Formula, Space group, System, Functional, Work function [eV]
GdGa intermetallic, P422, (110) face, ML-r2SCAN, 3.10